Machine-learning estimates, not calculations

| Crystal | Theory | Remark | Work of separation (WoS) [J/m^2] |
|---|---|---|---|
| Sc₅Ge₃(101̄1) [P6₃/mcm]/SrMg₂Sb₂(0001) [P3̄m1] junction | ML-estimated r²SCAN+rVV10 | this method failed a lab check: work of separation | 1.3 |
| Cmc21 Sr2Nb2O7(010) on R-3m Ba3V2O8(0001) | ML-estimated r²SCAN+rVV10 | - | 0.65 |